Wherever a method is named below, the value is a machine-learned estimate of what it would give, not a calculation or measurement. Some random noise has been added.

Checked the surrogate HSE06 trap binding energy (last interstitial only, all species neutral, positive if trapped) for Pt at an interstitial site trapped by a vacant site bordered by two Mg in substitutional positions in diamond cubic Si (Fd-3m) and got 2.8 eV.
Q: What is the surrogate r2SCAN segregation energy (energy change on moving the dopant from inside the semiconductor to its most stable interface site) for an extra vanadium atom between lattice sites sitting between the Ir film and the Si(110) surface (remark: an idealized interface)? A: -1.9 eV.
Turning to the complex formed by a Mn substitutional on Ge and a Br substitutional on Si in zinc-blende SiGe (F-43m, chemically ordered alloy), the surrogate HSE06 binding energy (positive means attraction) for neutral pair from neutral constituents amounts to 1.8 eV.
With the surrogate r2SCAN functional, the best-site segregation energy (interface minus semiconductor interior) for substitutional Al at the interface of YIn on Ge(110) (remark: an idealized interface) works out to about -0.6 eV.
With the surrogate r2SCAN+rVV10 functional, the relaxed separation work (lower of the values for leaving the impurity on the film or on the substrate) for La(001) bonded to Hf-ended SrHfO3(101) (orthorhombic perovskite type) with 0.56 ML of F in between (remark: this method failed a lab check: a work of adhesion's change between two substrates) works out to 1.6 J/m².
Density functional theory with surrogate r2SCAN+rVV10 puts the work of separation for an interface holding N at a dose of 1.3e15 cm^-2 between Cu(001) and Ti-ended TiB2(0001) (aluminium diboride type) (remark: this method has passed no lab check, and failed one on pairs that react) at 2.77 J/m².
At the surrogate HSE06 level, the Eb (> 0 is attractive) for neutral pair from neutral constituents for a pair made of oxygen-site phosphorus and the aluminum interstitial in cuprite (dicopper oxide) is 2.3 eV.
At the surrogate HSE06 level, the association energy (energy cost of separating the pair) for neutral pair from neutral constituents for a pair made of substitutional gallium and substitutional magnesium in diamond cubic Si (Fd3̄m, #227) is 0.23 eV.
